Rough figures, taken from calculations and perturbed at random

crystal & space group & system & method & remark & result \\
\hline
In2O3 & Ia-3 & Ag atom at an interstitial site [+1], bixbyite & approximate r2SCAN & - & energy barrier for diffusion (excluding formation) (in all three dimensions) 0.91 eV \\
WS2 & - & Br(i) in the +1 charge state, bulk 2H & approximate HSE06 & - & activation energy for migration (within the (0 0 1) plane) 0.49 eV \\
rock-salt MgO & - & interstitial He atom in charge state 0 & approximate HSE06 & - & hopping barrier for long-range diffusion (in all three dimensions) 0.66 eV \\
monoclinic hafnium oxide & P2$_1$/c, #14 & migration of the vanadium interstitial, +2 charge state, unpaired electrons: 3 & approximate HSE06 & - & migration barrier along [1 0 1] 2.52 eV \\
AlN & - & +1 state of Ru(i), wurtzite, unpaired electrons: 1 & approximate r2SCAN & r2SCAN's barrier changed by +0.38 eV from the smaller supercell to the larger, so it may not be converged in the cell's size; The lowest form's or the saddle's largest moves, in the smaller cell and then in HSE06, add up to over 0.8 Å, so HSE06's value is less sure & migration energy (within the (0 0 1) plane) 1.3 eV \\
BAs & - & Al_i^+1, zinc-blende & approximate HSE06 & In r2SCAN a form with the displaced host atom further from the guest, or the host further rearranged, lies up to 0.7 eV below the lowest compact form & rate-limiting migration barrier (in all three dimensions) 0.59 eV \\
ZrO2 & - & Mg_Zr–V_Zr complex [-6], monoclinic & approximate HSE06 & The guest and the vacancy have formal charges of one sign, so they may repel, and be kept together only by the definition & migration barrier (along [0 0 1]) 1.57 eV \\
β-Si3N4 & - & Ga interstitial with charge +1 & approximate r2SCAN & - & migration barrier (along [0 0 1]) 0.02 eV \\
ZnSe & F-43m & interstitial Mn atoms with charge +2, zinc-blende, unpaired electrons: 5 & approximate r2SCAN & - & hopping barrier for long-range diffusion (in all three dimensions) 0.8 eV \\
CaF2 & - & Na on Ca moving with a neighbouring V_Ca in charge state -3, fluorite-type & approximate r2SCAN & The guest and the vacancy have formal charges of one sign, so they may repel, and be kept together only by the definition & diffusion barrier (in all three dimensions) 2.04 eV \\
Ge & Fd-3m & +2 state of the interstitial Zn atom, diamond-cubic & approximate HSE06 & - & long-range migration barrier (in all three dimensions) 0.43 eV \\
bulk hexagonal BN & - & W_int [+2], unpaired electrons: 2 & approximate r2SCAN & - & migration barrier (within the (0 0 1) plane) 1.54 eV \\
θ-Al2O3 & - & interstitial P [+5] & approximate r2SCAN & r2SCAN's barrier changed by +0.41 eV from the smaller supercell to the larger, so it may not be converged in the cell's size; In r2SCAN a form with the displaced host atom further from the guest, or the host further rearranged, lies up to 0.6 eV below the lowest compact form & migration enthalpy (along [0 1 0]) 2.86 eV \\
Sc2O3 & - & F substituting O and migrating via a O vacancy, q = +1, bixbyite & approximate r2SCAN & At the highest saddle the closed shell isn't the lowest electronic state & diffusion barrier (in all three dimensions) 2.69 eV \\
InGaZnO4 & - & +1 state of K_int, ordered crystalline & approximate r2SCAN & r2SCAN's barrier changed by -0.36 eV from the smaller supercell to the larger, so it may not be converged in the cell's size; In r2SCAN a form with the displaced host atom further from the guest, or the host further rearranged, lies up to 0.2 eV below the lowest compact form & long-range migration barrier (along [0 1 0]) 0.77 eV \\
YF3 & Pnma & interstitial B diffusion, orthorhombic, charge -1, unpaired electrons: 2 & approximate r2SCAN & In HSE06 the form with 0 unpaired electrons is 0.13 eV lower, and its own barrier is 1.29 eV & migration barrier (within the (1 0 0) plane) 1.12 eV \\
SiC & - & In on interstitial sites with charge +1, 4H & approximate HSE06 & - & migration enthalpy (within the (0 0 1) plane) 3.01 eV \\
SnO & - & diffusing Cr interstitials with charge 0, tetragonal, unpaired electrons: 2 & approximate HSE06 & At the lowest form or the saddle a carrier is only weakly bound, and spreads over much of the supercell; If the spin changes on the way, to 4 unpaired electrons, the barrier in r2SCAN in the smaller cell could be as low as 1.52 eV & migration enthalpy (within the (0 0 1) plane) 2.25 eV \\
InP & F-43m & Hf migration by the vacancy mechanism, zinc-blende, on In's site, paired with a vacancy of In, charge -2 & approximate HSE06 & - & rate-limiting migration barrier (in all three dimensions) 1.76 eV \\
CdTe & F-43m & substitutional Li on the Cd sublattice diffusing with a Cd vacancy, q = -3, zinc-blende & approximate r2SCAN & The guest and the vacancy have formal charges of one sign, so they may repel, and be kept together only by the definition & migration barrier (in all three dimensions) 1.26 eV \\
C & - & Cr interstitial [0], diamond-cubic & approximate r2SCAN & At the highest saddle the closed shell isn't the lowest electronic state & activation energy for migration (in all three dimensions) 3.17 eV \\
Rh & - & Nb substituting Rh and migrating via a Rh vacancy, fcc & approximate r2SCAN & - & migration barrier (in all three dimensions) 1.7 eV \\
ZnS & - & Ta_i carrying total charge +2, zinc-blende, unpaired electrons: 3 & approximate r2SCAN & If the spin changes on the way, to 1 unpaired electrons, the barrier in r2SCAN could be as low as 1.21 eV; If the spin changes on the way, to 1 unpaired electrons, the barrier in HSE06 could be as low as 1.48 eV & migration barrier (in all three dimensions) 1.78 eV \\
GeO2 & - & +2 state of Hf(i), rutile & approximate HSE06 & At the lowest form or the saddle a carrier is only weakly bound, and spreads over much of the supercell & energy barrier for diffusion (excluding formation) (within the (0 0 1) plane) 4.16 eV \\